At the ML-r2SCAN meta-GGA level, Rb<sub>3</sub>Y<sub>2</sub>ScO<sub>6</sub> [P2/m] (remark: without LO-TO splitting) shows a highest zone-center phonon of 548 cm-1.
At the ML-r2SCAN+rVV10 level, the (01-16) surface of CdTiSnS<sub>4</sub>Cl<sub>2</sub> [P3m1] shows a surface energy of 0.37 J/m2.
At the ML-r2SCAN with HSE06's shift level, Zr<sub>16.5</sub>Si<sub>10.8</sub>Hf<sub>4.4</sub>La<sub>2</sub>O<sub>66.3</sub> glass (remark: a learned potential made the glass; this method failed a lab check) shows an estimated Tauc gap of 5.45 eV.
At the ML-r2SCAN meta-GGA level, EuGe(PO<sub>4</sub>)<sub>2</sub> [C2/m] shows a formation energy of -2.51 eV/atom.
According to ML-r2SCAN meta-GGA, a neutral copper vacancy (V<sub>Cu</sub>) in Sr<sub>6</sub>CuGa [Amm2] (copper-rich environment) has a formation energy of 0.17 eV.
At the ML-HSE06 hybrid DFT level, Cs2Nb3CoBS8 [P31m] shows an estimated band gap of 0.63 eV.
According to ML-r2SCAN+rVV10 with HSE06 band edges, Fm-3m Li2Te(111) on Fm-3m SrS(100) has a valence offset (film less substrate) of 0.88 eV.
At the ML-r2SCAN meta-GGA level, K<sub>2</sub>LaAcO<sub>4</sub> [P2/m] shows an electron effective mass of 0.64 m_e.
At the ML-r2SCAN+rVV10 level, InTeSe glass (atomic ratio In:Te:Se = 45:31:24) (remark: a learned potential made the glass) shows a Young's modulus of 32.1 GPa.
According to ML-r2SCAN meta-GGA, Ca2IrPtAl4 [Amm2] has a plasma frequency of 4.33 eV.
At the ML-HSE06+D3 level, La3BS6 [Cmc21] shows an estimated band gap of 2.81 eV.
At the ML-r2SCAN meta-GGA level, LaAu5Ni4 [P4/mmm] shows a plasma frequency of 3.75 eV.
At the ML-r2SCAN+rVV10 level, amorphous W64Al36 oxide (remark: a learned potential made the glass) shows a density of 4.89 g/cm³.
According to an ML model of a learned potential, amorphous Si20Ge23Te40Se17 has a density of 4.41 g/cm³.
At the ML-r2SCAN meta-GGA level, Ca<sub>2</sub>PtSi<sub>3</sub> [Fmmm] shows a shear modulus of 50 GPa.
At the ML-r2SCAN meta-GGA level, the (103) surface of LiAg<sub>2</sub>Y<sub>5</sub> [Immm] shows a work function of 3.26 eV.
According to ML-r2SCAN meta-GGA, IrCuZn [C2/m] has a shear modulus of 71 GPa.
According to ML-r2SCAN with hybrid band edges, GaN with an a-Hf<sub>0.6</sub>Sc<sub>0.4</sub>O<sub>1.8</sub> overlayer (remark: a learned potential made the glass; this method failed a lab check) has an electron barrier of 1.82 eV.
According to ML-r2SCAN meta-GGA, YAuIn [F-43m] (remark: without LO-TO splitting) has a highest zone-center phonon of 140 cm-1.
According to ML-r2SCAN+rVV10, C<sub>24</sub>H<sub>16</sub>HgMn<sub>2</sub>N<sub>4</sub>Sc<sub>6</sub>Sb<sub>2</sub> [P-1] has a shear modulus of 13.5 GPa.
According to ML-HSE06 hybrid DFT, B replacing Cu in A-site-ordered perovskite Fe4Cu3GdO12 (remark: further charges may be stable) has a transition level above valence band (+1/0) of 0.90 eV.
At the ML-r2SCAN meta-GGA level, the (001) surface of RbV<sub>3</sub>O<sub>7</sub> [Pmmn] shows an ionization potential of 3.31 eV.
At the ML-r2SCAN+rVV10 level, rhombohedral Tl<sub>2</sub>O(0001) on a cubic GaAs(100) substrate, lattice match 4 (remark: this method failed a lab check) shows a work of separation of 0.46 J/m².
According to ML-r2SCAN meta-GGA, amorphous Si56Al25B11Ba8 oxide (remark: a learned potential made the glass) has a static dielectric constant of 5.41.